At the ML model of the study of adsorption in HSE06+D4 (starting from r²SCAN's structures) level, the (041) surface of LaZn4Mn2 (Cmmm) shows an adsorption energy of H by HSE06+D4 of -0.45 eV.

According to ML-r²SCAN+rVV10, La3CBi (P-42m) has a predicted band gap of 0.00 eV.

At the ML-r²SCAN+rVV10 level, Sn6Sc2TeS3 (C2/m) shows a plasma frequency of 3.79 eV.

According to ML-r²SCAN, a (110)-oriented Ni2GdSn surface (#225) has a work function of 3.37 eV.

According to ML-r²SCAN+rVV10, quasi-harmonic to first order, Hf5Zn5Sn3Ge3 (#115) has a mean linear thermal expansion at 300 K by r2SCAN of 10.8 10⁻⁶/K.

At the ML-r²SCAN+rVV10 with HSE06 band edges level, In(101)/rock salt-type LiCl(001) shows an electron barrier of 3.65 eV.

According to ML-r²SCAN+D4, a (120)-oriented Th2SI3 surface (#60) has a surface energy of 0.25 J/m².

According to ML-r²SCAN, CdCr2Te2 (#115) has a shear modulus of 11.9 GPa.

According to ML-r²SCAN, U2Mn3Al (P63/mmc) has a plasma frequency of 2.37 eV.

According to ML-r²SCAN+rVV10, non-crystalline GeO2–ZrO2–Al2O3 (69.1 mol% GeO2, 24.5 mol% ZrO2, 6.4 mol% Al2O3) (remark: a learned potential made the glass) has a Young's modulus of 75 GPa.

According to ML-HSE06 + SOC, ZnSe/Zn0.8125Mg0.1875S0.125Se0.875 on Ge(110) (remark: this method failed a lab check) has an electron barrier from the first layer into the second of 0.06 eV.

According to ML-r²SCAN, In2WN4 (#63) has a predicted band gap of 1.40 eV.